Learned estimates of DFT results for known or invented materials (not simulated directly):

When Rb3La2PuSe6 [C2/m] is calculated with ML-r2SCAN+rVV10, the formation energy is -2.01 eV atom⁻¹.
We ran ML-r2SCAN+U on BiPd3O6 [Cmmm, orthorhombic] and found that its bulk elastic modulus is 181 GPa.
We ran ML-r2SCAN with HSE06 band edges on substitutional zinc on the gallium site (Zn_Ga) in ordered In0.25Ga0.75N [Cm, monoclinic] (remark: further charges may be stable) and found that its (0/−) acceptor level above the valence band is 0.25 eV.
We ran ML-r2SCAN+rVV10 with HSE06 band edges on substitutional silicon on the gallium site (Si_Ga) in AgMg2GaTe4 [I-42m, tetragonal] (remark: further charges may be stable) and found that its (+/0) donor level above the valence band is 1.64 eV.
We ran ML-r²SCAN on Zr2Co3CuIr [I4/m, tetragonal] and found that its predicted energy gap is 0.00 eV.
We ran an ML model of the study of a defect (r2SCAN+rVV10, against HSE06's band edges) on substitutional iron on the titanium site (Fe_Ti) in Pb2Ti3O8 [C2/m, monoclinic] (remark: further charges may be stable) and found that its defect formation energy for a midgap Fermi level, minimized over the allowed atomic chemical potentials is -0.10 eV.
When the Cu(111)/KBr(110) interface is calculated with ML-r2SCAN+rVV10 with HSE06 band edges, the Schottky barrier Φn is 2.30 eV.
When the Cd(0001)/NbC(001) interface is calculated with ML-r2SCAN+rVV10 (remark: this method failed a lab check), the work of separation is 1.09 J/m2.
We ran ML-HSE on DyMg4O(BO3)3 [Cm, monoclinic] (remark: 4f levels left out) and found that its predicted energy gap is 6.35 eV.
When bilayer KGdBr4O12 is calculated with ML-r2SCAN+rVV10 (remark: this method failed a lab check), the work of separation is 0.451 J/m2.
We ran ML-HSE06 on a learned potential's paths on aluminum hopping between interstitial positions in ordered AlSb0.125As0.875 [F-43m, cubic] (ion charge: 3, path: the easiest) and found that its migration energy ΔEm is 1.11 eV.
When BeAg2S [R-3m, rhombohedral] is calculated with ML-r2SCAN+rVV10, the formation energy is -0.18 eV atom⁻¹.